Surrogate-model predictions.

Compound & Symmetry & Theory & abs(P(EF)) [%] \\
\hline
LiSc2V2Co & Cmmm & ML-DFT-r2SCAN & 0 \\
Mn3Th2YC6 & Amm2 & ML-DFT-PBEsol & 1 \\